- SrLuSi₄N₇ in P6₃mc: ML-HSE06 refractive index 2.14
- FeV₃O₉ in C2/c: ML-HSE06 refractive index 2.00
- Mn(NO3)2 in Pa-3: ML-r²SCAN+U and HSE06 refractive index 1.576
- Mg₃BiGaO₆ in R3m: ML-HSE06 refractive index 1.94
- CsInO₂ in P6₃/mmc: ML-r²SCAN refractive index 2.03
- CaTeO₄ (calcium tellurate) in Cmce: ML-r²SCAN refractive index 1.86
- BaV₂Ni₄N₄O₇ in P2/c: ML-r²SCAN+U and HSE06 refractive index 2.44
- Sr2CuF6 in I4/mmm: ML-HSE06 refractive index 1.533
- Rb₇Sm₇CO₁₆ in P6₃/mmc: ML-HSE06 refractive index 1.81
- HoH3 in P63cm: ML-HSE06 refractive index 2.61
- Sr₂Pt₃O₈ in R3̄m: ML-HSE06 refractive index 2.17
- LaSb₇O₁₉ in P321: ML-r²SCAN refractive index 1.98
- Cu₂GaNiSeS₃ in P1: ML-r²SCAN refractive index 3.68
- Be₃In₂S₆ in R3: ML-r²SCAN refractive index 2.32
- RbSmS₂ in R3̄m: ML-HSE06 refractive index 2.09
- Cs₃Li₂H₃I₈ in P2₁: ML-r²SCANh, of the electrons alone, at long wavelengths refractive index 1.76